Estimates, from a fitted model

For each compound: ML-estimated electrical resistivity [μΩ·cm]; ML-estimated hardness [HV]; ML-estimated Debye characteristic temperature [K]
Pd5SnTi: 44 353 320
Ti2Se2Ge: 130 325 314
Er3EuSi2In3Pd6: 54 523 217
SnZr0.06Si0.94: 54 449 303
TaGeAs: 200 589 390
Hf4Ru2N [Fd-3m]: 150 949 263
Tm2YPb: 67 136 188
ZrSiH: 43 810 570
FSRu: 150 688 365
CaB2Ru3: 68 1129 421
Mo0.49Mg0.51: 33 259 350
LuInNi: 52 456 238
Nb0.7Mn0.3: 42 743 363
RhS: 100 619 405
Gd3Co29Ge4B10: 100 1056 446
Ca0.7La0.3VMo3: 58 633 322
Cu7Pt3: 4.6 333 317
Sr3SnN: 310 307 260
La2P: 130 298 250
TiHfAlN0.92Cl0.08: 43 551 500
Te4Pd2O: 76 259 183
Y14NbNi3Pd6: 150 354 192
BCd3N: 66 292 219
Tb5Ga4Si14: 47 556 359